- amorphous Nb2O5-Al2O3-ZrO2 (39.4 mol% Al2O3 and 16.5 mol% ZrO2, balance Nb2O5): ML-r²SCAN+rVV10 (remark: a learned potential made the glass) Young's modulus E 105 GPa
- amorphous La2O3-HfO2-PbO (34.2 mol% La2O3 and 20.1 mol% PbO, balance HfO2): ML-r²SCAN+rVV10 (remark: a learned potential made the glass) Young's modulus E 83 GPa
- amorphous Nb2O5-La2O3-SiO2 (20.4 mol% La2O3 and 14.8 mol% SiO2, balance Nb2O5): ML-r²SCAN+rVV10 (remark: a learned potential made the glass) Young's modulus E 70 GPa
- amorphous Sr53Ta37Zr6Al4 oxide: ML-r²SCAN+rVV10 (remark: a learned potential made the glass) Young's modulus E 68 GPa